Machine-learning estimates for materials that may not exist (not calculations)

Within ML-r2SCAN, CaLaSc2Hf2 [P-3m1] is found to have a second-order elastic constant C11 of 95 GPa.

Within ML-r2SCAN, AlMo4 [R-3m, No. 166] is found to have a second-order elastic constant C11 of 402 GPa.

Within ML-r²SCAN+U, LiMn4FeW2O12 [P1] is found to have a second-order elastic constant C11 of 245 GPa.

SnZnMgO4 [I213, No. 199] was studied in ML-r2SCAN, where its second-order elastic constant C11 equals 229 GPa.

carobbiite (KF) was studied in ML-r2SCAN, where its second-order elastic constant C11 equals 71 GPa.

Na2Sr2F7 [C2/m, No. 12] was studied in ML-r2SCAN, where its second-order elastic constant C11 equals 76 GPa.

Within ML-r2SCAN, YRuRhGe2 [I-4m2] is found to have a second-order elastic constant C11 of 251 GPa.

Within ML-r²SCAN+rVV10, C7H14CuPt4S2 [P21, No. 4] is found to have a second-order elastic constant C11 of 59 GPa.